Estimates for ideal, clean interfaces

formula & functional & remark & result \\
\hline
hexagonal Na3P(10-10)/α-Cr2O3(0001) & ML-r²SCAN+rVV10 & - & work of separation (WoS) 2.2 J m-2 \\
hexagonal Cd(10-10)/WC-type MoP(10-11) & ML-r²SCAN+rVV10 & - & work of separation (WoS) 2.2 J m-2 \\
bcc Mo(110)/hcp Os(0001) & ML-r²SCAN+rVV10 & - & work of separation (WoS) 6 J m-2 \\
Cmcm ZrGe2(001) on Im-3m Mo(111) & ML-r²SCAN+rVV10 & - & work of separation (WoS) 3.3 J m-2 \\
ferroelectric orthorhombic HfO2(100)/rhombohedral ScBO3(10-14) & ML-r²SCAN+rVV10 & - & work of separation (WoS) 1.1 J m-2 \\
I4/mcm Cr5B3(001) on Pnma TiSi(110) & ML-r²SCAN+rVV10 & - & work of separation (WoS) 4.7 J m-2 \\
P63/mmc Ti2GaN(0001) on F-43m AlSb(111)A & ML-r²SCAN+rVV10 & this method failed a lab check: work of separation & work of separation (WoS) 3.1 J m-2 \\
cubic LaB6(111)/orthorhombic SnS(100) & ML-r²SCAN+rVV10 & this method failed a lab check: work of separation & work of separation (WoS) 0.5 J m-2 \\
Rh(111) in contact with KBr(110) & ML-r²SCAN+rVV10 & this method failed a lab check: a work of adhesion's change between two substrates & interfacial cleavage energy 0.6 J m-2 \\
L12 HfIr3(100)/orthorhombic NiGe(001) & ML-r²SCAN+rVV10 & - & work of separation (WoS) 4.1 J m-2 \\
rhombohedral GaF3(10-14)/perovskite KTaO3(110) & ML-r²SCAN+rVV10 & - & work of separation (WoS) 1.5 J m-2 \\
B2 HoRh(110)/hexagonal Zn(0001) & ML-r²SCAN+rVV10 & - & work of separation (WoS) 2.2 J m-2 \\
monoclinic NdNbO4(22-1)/tetragonal TeO2(110) & ML-r²SCAN+rVV10 & - & work of separation (WoS) 1 J m-2 \\
cubic LaRh2(100)/MAX-phase Ti2AlN(0001) & ML-r²SCAN+rVV10 & - & work of separation (WoS) 4.1 J m-2 \\
Fm-3m Ni(111) on P42/mnm V8N(100) & ML-r²SCAN+rVV10 & - & work of separation (WoS) 5.5 J m-2 \\
Pna21 CdP2(100) on Fm-3m BaF2(111) & ML-r²SCAN+rVV10 & - & work of separation (WoS) 0.4 J m-2 \\
hexagonal AuSn(0001)/cubic LaMg2(111) & ML-r²SCAN+rVV10 & - & work of separation (WoS) 3 J m-2 \\
trigonal GeO2(10-10)/tetragonal Ba3SiO5(110) & ML-r²SCAN+rVV10 & - & work of separation (WoS) 2.7 J m-2 \\
cubic CoSi(110)/post-perovskite CaPtO3(110) & ML-r²SCAN+rVV10 & this method failed a lab check: work of separation & work of separation (WoS) 3.3 J m-2 \\
hexagonal Zr5Al3C(10-10)/hexagonal MoSe2(0001) & ML-r²SCAN+rVV10 & this method failed a lab check: work of separation & work of separation (WoS) 0.9 J m-2 \\
Pb(111) on OsB2(110) (ruthenium diboride structure) & ML-r²SCAN+rVV10 & this method has passed no lab check, and failed one on pairs that react & interfacial cleavage energy 1.5 J m-2 \\
cubic Ca(111)/hexagonal Ti2InN(0001) & ML-r²SCAN+rVV10 & - & work of separation (WoS) 2.2 J m-2 \\
tetragonal TiAl3(001)/cubic RbI(110) & ML-r²SCAN+rVV10 & this method failed a lab check: work of separation & work of separation (WoS) 0.5 J m-2 \\
B2 TiTc(110)/tetragonal Sn(100) & ML-r²SCAN+rVV10 & - & work of separation (WoS) 3.3 J m-2 \\